Machine-learning estimates, not calculations

* Fm-3m Pd(110) on I4/mcm CuAl2(211): estimated r2SCAN+rVV10 work of separation 4.7 J/m²
* InTaO4 (010) (wolframite type) covered by RuAl (110): estimated r2SCAN+rVV10 (remark: this method failed a lab check: a work of adhesion's change between two substrates) work of separation 2 J/m²
* I41md NbAs(001) on Pmmn Cu3Al(100): estimated r2SCAN+rVV10 work of separation 4 J/m²
* BAs (110) [F-43m] on NdScO3 (001) [Pnma]: estimated r2SCAN+rVV10 work of separation 1.7 J/m²
* TiRe (110) [Pm-3m] on PdCu3 (110) [Pm-3m]: estimated r2SCAN+rVV10 work of separation 4.3 J/m²
* W5Si3 (110) [I4/mcm] on NbIr (101) [P4/mmm]: estimated r2SCAN+rVV10 work of separation 4.7 J/m²
* Sb (0001) [R-3m] on ZrSi2 (010) [Cmcm]: estimated r2SCAN+rVV10 work of separation 1.6 J/m²
* PdCoO2 (01−12) (delafossite type) covered by TiN (001): estimated r2SCAN+rVV10 (remark: this method has passed no lab check, and failed one on pairs that react) work of separation 1.8 J/m²
* MgB2 (10-10) [P6/mmm] on PdGe (011) [Pnma]: estimated r2SCAN+rVV10 work of separation 2.2 J/m²
* Co2MnSi (111) [Fm-3m] on Zr3AlN (001) [Cmcm]: estimated r2SCAN+rVV10 work of separation 4 J/m²
* Y4C5 (110) [Pbam] on CuS (0001) [P63/mmc]: estimated r2SCAN+rVV10 work of separation 2.6 J/m²
* ErMg (100) [Pm-3m] on La2O3 (01-11) [P-3m1]: estimated r2SCAN+rVV10 (remark: this method failed a lab check: work of separation) work of separation 1.5 J/m²